Estimates, from a fitted model

Columns: ML-estimated energy gap [eV]; ML-estimated formation energy [eV/atom]; ML-estimated total thermal conductivity [W/(m K)]; ML-estimated melting point T_m [K]
SrLi3Mg3H4N5: 3.44 -0.75 3.41 1060
Co6PS5Cl [F-43m]: 0.70 -0.58 2.85 1349
CP3N2O13: 4.27 -1.4 2.60 542
HSrN: 2.69 -0.76 3.45 1041
Fe2Co(PO4)3 [P63/m]: 2.28 -2.2 4.71 1286
RbBa2BS3Cl2 [R32]: 4.12 -2.0 0.77 1092
Tm0.03Ce0.97S2: 1.71 -2.1 1.73 1903
RbSr2Co2BN4: 1.59 -0.72 2.93 1385
Na2Pt0.2Ir0.8O3: 0.47 -1.4 3.11 1228
SmBi(SbO4)2: 3.21 -2.1 2.39 1629
Tm(AgTe)3: 0.56 -0.61 0.419 1204
MgHo2Se3.2S0.8 [Fd-3m]: 2.60 -2.0 2.26 1786
ordered Sn0.75Ge0.25Se: 0.91 -0.42 0.87 896
MnBiSe2Br: 1.30 -0.66 0.90 1039
Zn1.03Cu2.058Si0.54Ge0.42Au0.042Se4 [I-4]: 1.65 -0.48 1.64 1191
LiGa2AgSe3.8Te0.2: 2.18 -0.76 1.07 1105
Ta4SiH11Cl: 2.86 -0.27 5.9 842
Ba2YSbS6: 1.99 -1.7 0.78 1442
SeI: 1.73 0.02 0.96 391
Ag2BiP2S7: 1.78 -0.33 0.54 910
BaAgSeF: 2.49 -2.2 1.24 1376
InCu0.9Tl0.1GeSe4 [I-4]: 1.47 -0.46 1.28 1028
Cu1.73Ag0.27ZnSnSe4 [I-4]: 0.98 -0.48 2.30 1103
Rb2Gd2Sb2Se9: 1.37 -1.1 0.70 1045